A fitted model's guesses for real and hypothetical materials (not simulated directly)

According to ML-r2SCAN, DyUO4 in I41/amd (remark: without LO-TO splitting) has a highest-frequency Γ mode without LO–TO splitting of 618 cm^-1.